Predictions of a model fitted to DFT for possibly hypothetical materials (not calculations):

Formula & Space group & Case & Method & Remark & Result \\
\hline
tetragonal AuBCaPt$_2$ & I4mm, tetragonal & Au–B exchange defect, charge: 0 & ML-r2SCAN meta-GGA & - & E$_f$ (close antisite pair) 1.91 eV \\
GaAs$_{0.5}$Sb$_{0.5}$/In$_{0.5625}$Al$_{0.4375}$As, coherently strained to (001)-oriented In$_{0.375}$Al$_{0.625}$As & - & - & ML-HSE06+SOC & this method failed a lab check & band offset VBM(GaAs$_{0.5}$Sb$_{0.5}$) − VBM(In$_{0.5625}$Al$_{0.4375}$As) 0.64 eV \\
Zn(0001) on M′-fergusonite-structured YTaO$_4$(−111) & - & - & ML-r²SCAN+rVV10 & this method failed a lab check & work of interfacial separation per unit area 0.50 J/m2 \\
35.6In$_2$O$_3$–15.9Al$_2$O$_3$–25.8HfO$_2$–22.7SnO$_2$ glass (mol%) & - & - & ML-r²SCAN+rVV10 & a learned potential made the glass & material density 6.70 g cm⁻³ \\
Sr$_{0.48}$Si$_{0.43}$Y$_{0.09}$O$_{1.147}$N$_{0.219}$ glass & - & - & ML-r2SCAN meta-GGA & a learned potential made the glass & formation energy per atom -2.91 eV atom⁻¹ \\
61La$_2$O$_3$–29.5Al$_2$O$_3$–9.5SiO$_2$ glass (mol%) & - & - & ML-r²SCAN+rVV10 & a learned potential made the glass & material density 5.36 g cm⁻³ \\
film of crystalline Ta$_3$YN$_4$ on a-Al$_2$O$_3$ & - & - & ML-r2SCAN meta-GGA & a learned potential made the glass; this method failed a lab check & effective gate work function φ$_m$,eff 3.86 eV \\
Y8Ni8CuBi7 & Pc & (011) surface & an ML model of the study of adsorption in HSE06 (starting from r²SCAN+rVV10's structures) & - & E$_{ads}$(S) from HSE06 -2.67 eV \\
orthorhombic Gd$_2$Ge$_2$O$_7$ (gadolinium pyrogermanate) & Pnma, orthorhombic & (102)-oriented surface, from the bulk band edges & ML-HSE06 hybrid DFT & - & ionisation energy 7.99 eV \\
tetragonal As$_2$Fe$_2$Sb$_8$Ta & I4/mmm, tetragonal & neutral arsenic monovacancy, As-rich & ML-r2SCAN meta-GGA & - & formation energy E$_f$ 1.41 eV \\
orthorhombic CInMg & P222$_1$, orthorhombic & - & ML-r2SCAN meta-GGA & - & estimated energy gap 0.00 eV \\
hexagonal AlC$_3$Cr$_4$ & P6$_3$/mmc, hexagonal & (10-10)-oriented surface & ML-r2SCAN meta-GGA & - & γ$_{surf}$ 1.89 J/m2 \\
Ge$_6$Sb$_4$S$_{90}$ glass & - & - & ML-r²SCAN+D3 & a learned potential made the glass & estimated band gap (tail states excluded) 2.28 eV \\
orthorhombic C$_{13}$H$_{10}$ClNO$_2$ & Aem2, orthorhombic & (120)-oriented surface & ML-r²SCAN+rVV10 & - & ionisation energy 5.41 eV \\
55.9SiO$_2$–18.6B$_2$O$_3$–19.9MgO–5.6Al$_2$O$_3$ glass (mol%) & - & - & ML-r²SCAN+rVV10 & a learned potential made the glass & formation energy per atom -2.85 eV atom⁻¹ \\
hexagonal AgAsSr$_2$Te & P6$_3$/mmc, hexagonal & - & ML-HSE06 hybrid DFT & - & estimated energy gap 1.09 eV \\
Sn$_{12}$Se$_{88}$ glass & - & - & ML-r²SCAN+rVV10 & a learned potential made the glass & formation energy per atom -0.03 eV atom⁻¹ \\
IrGa/AlP(110) metal-semiconductor junction & - & - & ML-r2SCAN meta-GGA & - & specific interface energy γ$_i$ 0.62 J/m2 \\
orthorhombic BiGaHf$_2$IrPt & Pmm2, orthorhombic & - & ML-HSE06 hybrid DFT & - & estimated energy gap 0.00 eV \\
bilayer MnAsS & - & - & ML-r²SCAN+rVV10 & this method failed a lab check & separation work 0.446 J/m2 \\
monoclinic Bi$_2$O$_7$Ti$_2$ & C2/m, monoclinic & (132)-oriented surface & ML-r2SCAN meta-GGA & - & γ$_{surf}$ 0.57 J/m2 \\
orthorhombic CuYZn$_3$ & Cmcm, orthorhombic & - & ML-r2SCAN meta-GGA & - & ω$_p$ 5.46 eV \\
Zr3Pd on amorphous HfO2 & - & - & ML-r2SCAN meta-GGA & a learned potential made the glass & W$_{sep}$ (unrelaxed) 3.48 J/m2 \\
orthorhombic Sc$_3$Te & Pnma, orthorhombic & (230)-oriented surface & ML-r2SCAN meta-GGA & - & vacuum work function 3.32 eV \\
Ta2WCr & P4/mmm & - & ML-r2SCAN meta-GGA & - & ρ(300 K) 11.7 micro-ohm cm \\
tetragonal In$_4$S$_3$ & P4$_2$/m, tetragonal & In–S exchange defect, charge: 0 & ML-r²SCAN+rVV10 & - & E$_f$ (close antisite pair) 2.11 eV \\
film of crystalline Au$_3$Nb on a-ZrO$_2$, with 2 interfacial O atoms per nm² & - & - & ML-r2SCAN meta-GGA & a learned potential made the glass & W$_{sep}$ (unrelaxed) 2.77 J/m2 \\
triclinic Bi$_2$S$_5$Sb$_2$Te & P-1, triclinic & (1-10)-oriented surface & ML-r²SCAN+rVV10 & - & ionisation energy 5.50 eV \\
a-SiO$_2$/(Pr,Sc)O$_x$/a-HfO$_2$ (Pr:Sc = 50:50 in the interlayer) & - & - & ML-r2SCAN meta-GGA & a learned potential made the glass; this method failed a lab check; the HfO2 is largely crystalline & threshold voltage shift -0.401 V \\
film of Fe$_3$W on a-ZrO$_2$ & - & - & ML-r2SCAN meta-GGA & a learned potential made the glass; this method failed a lab check & effective gate work function φ$_m$,eff 4.24 eV \\
Er3ScNi13Ge4 & P-62m & (30-31) surface & ML-r2SCAN meta-GGA & - & γ$_{surf}$ 1.82 J/m2 \\
La$_2$TiO$_5$(001)/ThTe(110) junction & - & - & ML-r²SCAN+rVV10 & this method failed a lab check & interface separation energy 1.95 J/m2 \\